Estimates for ideal, clean interfaces

* zirconium (0001)/iridium oxide (100) interface: ML-predicted r2SCAN+rVV10 (remark: this method has passed no lab check, and failed one on pairs that react) interfacial cleavage energy 6.34 J m-2
* titanium trialuminide (001) grown on zirconium triselenide (101): ML-predicted r2SCAN+rVV10 (remark: this method failed a lab check: work of separation) work of separation (WoS) 2.06 J m-2
* TiRe (100) grown on copper germanium selenide (010): ML-predicted r2SCAN+rVV10 (remark: this method failed a lab check: work of separation) work of separation (WoS) 3.27 J m-2
* dititanium carbide (111) grown on platinum silicide (100): ML-predicted r2SCAN+rVV10 work of separation (WoS) 4.56 J m-2
* platinum (110) grown on LaPt2 (110): ML-predicted r2SCAN+rVV10 work of separation (WoS) 4.39 J m-2
* SrNb4O6 (001) grown on Y5Ge3 (10-10): ML-predicted r2SCAN+rVV10 work of separation (WoS) 2.2 J m-2
* Pm-3m LaPb3(110) on Fm-3m Ir(100): ML-predicted r2SCAN+rVV10 work of separation (WoS) 3.47 J m-2
* germanium (110) grown on rubidium hexachloroplatinate (110): ML-predicted r2SCAN+rVV10 work of separation (WoS) 0.57 J m-2
* C2/m TaSb2(20-1) on F-43m GaSb(110): ML-predicted r2SCAN+rVV10 (remark: this method failed a lab check: work of separation) work of separation (WoS) 0.71 J m-2
* CoAl(110) on ZnTiO3(0001) (ilmenite structure): ML-predicted r2SCAN+rVV10 (remark: this method failed a lab check: a work of adhesion's change between two substrates) interfacial cleavage energy 1.07 J m-2
* titanium disilicide (010) [Cmcm] grown on ferric oxide (0001): ML-predicted r2SCAN+rVV10 (remark: this method failed a lab check: work of separation) work of separation (WoS) 2.48 J m-2
* niobium disilicide (10-10) grown on tungsten disilicide (001): ML-predicted r2SCAN+rVV10 work of separation (WoS) 3.4 J m-2
* palladium (110) grown on YGe3 (001): ML-predicted r2SCAN+rVV10 work of separation (WoS) 3.68 J m-2
* Pm-3m LaPb3(100) on Fm-3m ZrC(100): ML-predicted r2SCAN+rVV10 work of separation (WoS) 2.14 J m-2
* Pt(111) on YB-ended YB2(11−21) (aluminium diboride structure): ML-predicted r2SCAN+rVV10 (remark: this method has passed no lab check, and failed one on pairs that react) interfacial cleavage energy 4.55 J m-2
* RbTbSe2 (0001) grown on ε-GaSe (0001): ML-predicted r2SCAN+rVV10 work of separation (WoS) 0.19 J m-2